Machine-learning estimates, not calculations

high-temperature BaSiO3(001)/wurtzite CuI(10-10) by estimated r2SCAN+rVV10 => separation work 0.24 J m⁻²
P-4m2 InGaAs2(100) [zincblende (110)] on F-43m CuI(100) by estimated r2SCAN+rVV10 => separation work 0.39 J m⁻²
trigonal Ni2In3(10-10)/tetragonal AgInS2(110) by estimated r2SCAN+rVV10 (remark: this method failed a lab check: work of separation) => separation work 1.48 J m⁻²
face-centered cubic Au(111)/orthorhombic SrSn(001) by estimated r2SCAN+rVV10 => separation work 1.81 J m⁻²